Calculated results with some random noise added

* quartz (SiO2) (P3_221), Si monovacancy complexed with a H interstitial defect: approximate HSE06 (remark: v_Si–H_i(-1) may not be converged) binding energy (positive if they attract) (Fermi level at mid-gap) 3.78 eV
* 4H-SiC (P63mc), Ti on Si's site next to a vacancy of Si: approximate HSE06 (remark: Ti_Si–v_Si(0) can rearrange into a lower defect; Ti_Si–v_Si(-1) can rearrange into a lower defect; Ti_Si–v_Si can rearrange into a lower defect) transition level above valence band (0/-1) 0.78 eV
* monoclinic HfO2 (P21/c), Si on Hf's site next to interstitial Cu: approximate HSE06 binding energy (positive if they attract) (Si_Hf(0) + Cu_i(+2) → Si_Hf–Cu_i(+2)) 0.86 eV